Estimates from a network trained on simulations for real and hypothetical materials (not first-principles results).

We ran ML-RPBE on the tetragonal Sn7Ni2Gd2Sr(111) surface (P4/mmm, tetragonal) and found that its E_ads(H) from RPBE is -0.09 eV.
We ran ML-RPBE on the cubic PbSr3O4(110) surface (Pm-3m, cubic) and found that its E_ads(H) from RPBE is 0.31 eV.
When the (001) surface of Ti3C2P (Immm) is calculated with an ML model of the study of adsorption in HSE06+D4 (starting from r2SCAN's structures), the adsorption energy ΔE_Cl calculated with HSE06+D4 is -0.92 eV.
When the (131) surface of HfGaGe (Cmcm) is calculated with ML-BEEF-vdW, on RPBE's structures, the adsorption energy ΔE_S calculated with the BEEF-vdW functional is -2.11 eV.
When the tetragonal ZnAuLaSr(001) surface (P4mm, tetragonal) is calculated with ML-r2SCAN, the Ead of H using r²SCAN is -0.51 eV.
We ran ML-RPBE on the (115) surface of Ti3Ni (P4/mmm) and found that its E_ads(H) from RPBE is -0.96 eV.
We ran ML-RPBE on the (10-10) surface of Cr2FeN (P63/mmc) and found that its OH adsorption energy using the revised PBE functional of Hammer, Hansen and Nørskov is -0.69 eV.
We ran ML-RPBE on the orthorhombic Y2S3(111) surface (Fddd, orthorhombic) and found that its E_ads(H) from RPBE is 0.79 eV.
When the (010) surface of NiTa2Mo (Immm) is calculated with ML-r2SCAN, the Ead of H using r²SCAN is -1.07 eV.
We ran an ML model of the study of adsorption in HSE06+D4 (starting from r2SCAN's structures) on the cubic AlRuNiV(100) surface (F-43m, cubic) and found that its adsorption energy ΔE_H calculated with HSE06+D4 is -0.97 eV.
When the (110) surface of ReGa4 (Im-3m) is calculated with ML-RPBE, the E_ads(H) from RPBE is -0.43 eV.
We ran ML-RPBE on the tetragonal RuTi2O6(001) surface (I41/amd, tetragonal) and found that its E_ads(N) from RPBE is 2.46 eV.
We ran an ML model of the study of adsorption in HSE06 (starting from r2SCAN's structures) on the monoclinic PdCoTe4(110) surface (P2/m, monoclinic) and found that its HSE06 ΔE_ads(H) is 0.08 eV.
When the orthorhombic Ta4C3O(201) surface (Cmmm, orthorhombic) is calculated with ML-r2SCAN, the Ead of H using r²SCAN is -0.29 eV.
When the (331) surface of La4Ti3Al3Pb10 (Fm-3m) is calculated with an ML model of the study of adsorption in HSE06 (starting from r2SCAN's structures), the HSE06 ΔE_ads(O) is -2.24 eV.
When the (001) surface of BaTi8NbGa26VO5 (I4mm) is calculated with ML-RPBE, the E_ads(H) from RPBE is -0.04 eV.
We ran an ML model of the study of adsorption in HSE06 (starting from r2SCAN's structures) on the monoclinic SnSrAs2(100) surface (C2/c, monoclinic) and found that its HSE06 ΔE_ads(S) is -0.44 eV.
When the rhombohedral Ti8CN4(10-14) surface (R-3m, rhombohedral) is calculated with an ML model of the study of adsorption in HSE06 (starting from r2SCAN's structures), the HSE06 ΔE_ads(H) is -1.19 eV.
We ran ML-RPBE on the monoclinic Mo2As3P(001) surface (Cm, monoclinic) and found that its E_ads(O) from RPBE is 0.41 eV.
When the hexagonal Bi2Sn3PtCa3(10-10) surface (P-62m, hexagonal) is calculated with ML-RPBE, the E_ads(O) from RPBE is -0.48 eV.
We ran ML-r2SCAN on the monoclinic Sn7Rh2Ca6(201) surface (C2/m, monoclinic) and found that its Ead of H using r²SCAN is -0.41 eV.
We ran ML-r2SCAN on the hexagonal Pt6ScGe4(20-21) surface (P-6m2, hexagonal) and found that its Ead of C using r²SCAN is 2.72 eV.
When the orthorhombic ScY3Sb2(112) surface (Immm, orthorhombic) is calculated with ML-RPBE, the E_ads(C) from RPBE is 1.47 eV.
When the orthorhombic HfCuO3(100) surface (Pnma, orthorhombic) is calculated with ML-RPBE, the E_ads(H) from RPBE is -0.90 eV.